Machine-learning estimates, not calculations

Hf₂Si(001) grown on HfC(100) was studied in surrogate r2SCAN+rVV10, where its work of separation equals 3.64 J/m^2.
tetragonal ZrO₂(001) grown on perovskite CaSnO₃(010) was studied in surrogate r2SCAN+rVV10, where its work of separation equals 1.84 J/m^2.
Mo₂GaC(0001) grown on SmSF(001) was studied in surrogate r2SCAN+rVV10 (remark: this method failed a lab check: work of separation), where its work of separation equals 2.44 J/m^2.
Within surrogate r2SCAN+rVV10, TiAl(110) grown on Al₅C₃N(0001) (remark: this method failed a lab check: work of separation) is found to have a work of separation of 1.66 J/m^2.
Within surrogate r2SCAN+rVV10, ZrIr₃(111) grown on tetragonal BaTiO₃(100) (remark: this method failed a lab check: work of separation) is found to have a work of separation of 2 J/m^2.
Within surrogate r2SCAN+rVV10, I-43d Cu15Si4(100) on P4/mcc NbTe4(100) is found to have a work of separation of 1.21 J/m^2.
Within surrogate r2SCAN+rVV10, NbP(001) grown on ZrSiS(001) is found to have a work of separation of 2.42 J/m^2.
P42/mnm RuO2(101) on P42/mnm TiO2(101) was studied in surrogate r2SCAN+rVV10 (remark: this method failed a lab check: work of separation), where its work of separation equals 2.98 J/m^2.